{"compound": "HfZr2N4", "space_group": "P6_3/mmc", "method": "ML-r2SCAN meta-GGA", "αV/3 at 300 K [×10⁻⁶ K⁻¹]": 7.8}
{"compound": "chalcopyrite Ga2SbAs", "method": "ML-r2SCAN, quasi-harmonic to first order", "average linear CTE at 300 K (r2SCAN) [×10⁻⁶ K⁻¹]": 7.1}
{"compound": "MoB", "space_group": "Cmcm", "method": "ML-r2SCAN, quasi-harmonic to first order", "average linear CTE at 300 K (r2SCAN) [×10⁻⁶ K⁻¹]": 5.6}
{"compound": "Ba5Ge3", "space_group": "P6_3/mcm", "method": "ML-r2SCAN meta-GGA", "αV/3 at 300 K [×10⁻⁶ K⁻¹]": 17.8}
{"compound": "Zr2VSe4", "space_group": "C2/m", "method": "ML-r2SCAN, quasi-harmonic to first order", "average linear CTE at 300 K (r2SCAN) [×10⁻⁶ K⁻¹]": 11.6}
{"compound": "Li4RhIrO6", "space_group": "Cc", "method": "ML-r2SCAN meta-GGA", "αV/3 at 300 K [×10⁻⁶ K⁻¹]": 14.8}
{"compound": "BaPtO3", "space_group": "R-3", "method": "ML-r2SCAN, quasi-harmonic to first order", "average linear CTE at 300 K (r2SCAN) [×10⁻⁶ K⁻¹]": 7.2}
{"compound": "Zr2Sn", "space_group": "P-62m", "method": "ML-r2SCAN meta-GGA", "αV/3 at 300 K [×10⁻⁶ K⁻¹]": 8.1}
{"compound": "TiSnTe2O10", "space_group": "P212121", "method": "ML-r2SCAN meta-GGA", "αV/3 at 300 K [×10⁻⁶ K⁻¹]": 4.7}
{"compound": "Sr2Cu4AgSb3", "space_group": "P-4m2", "method": "ML-r2SCAN, quasi-harmonic to first order", "average linear CTE at 300 K (r2SCAN) [×10⁻⁶ K⁻¹]": 18.5}
{"compound": "Co2NiZn", "space_group": "P-6m2", "method": "ML-r2SCAN meta-GGA", "αV/3 at 300 K [×10⁻⁶ K⁻¹]": 13.5}
{"compound": "C16H20FeLiN", "space_group": "P-1", "method": "ML-r2SCAN meta-GGA", "αV/3 at 300 K [×10⁻⁶ K⁻¹]": 24.9}